According to ML-r²SCAN+rVV10 with HSE06 band edges, P63/mmc Pm(0001) on Fd-3m MgAl2O4(110) (remark: this method failed a lab check; 4f levels left out) has an n-SBH of 2.4 eV. At the ML-r²SCAN+rVV10 with HSE06 band edges level, a cubic MgCu$_{2}$(110) contact on orthorhombic Ag$_{3}$PSe$_{4}$(010) (remark: this method failed a lab check) shows an n-SBH of 0.6 eV. According to ML-r²SCAN+rVV10 with HSE06 band edges, Fm-3m YSe(100) on I4/mmm Sr2TiO4(001), fit 2 (remark: this method failed a lab check) has an n-SBH of 0.0 eV. According to ML-r²SCAN+rVV10 with HSE06 band edges, an orthorhombic CuSe$_{2}$(010) contact on tetragonal ThOTe(001) (remark: this method failed a lab check) has an n-SBH of 0.3 eV. According to ML-r²SCAN+rVV10 with HSE06 band edges, R-3m PtCoO2(01-12) on F-43m CdTe(111)B (remark: this method failed a lab check) has an n-SBH of 0.6 eV. According to ML-r²SCAN+rVV10 with HSE06 band edges, Pm-3m FeRh(100) on F-43m AlSb(110) (remark: this method failed a lab check) has an n-SBH of 1.0 eV. According to ML-r²SCAN+rVV10 with HSE06 band edges, a cubic Ag(100) contact on monoclinic Ba$_{2}$TiO$_{4}$(001) (remark: this method failed a lab check) has an n-SBH of 3.1 eV. At the ML-r²SCAN+rVV10 with HSE06 band edges level, an orthorhombic Ru$_{5}$Si$_{3}$(100) contact on monoclinic Ba$_{2}$ZnO$_{3}$(001), lattice match 2 (remark: this method failed a lab check) shows an n-SBH of 1.6 eV.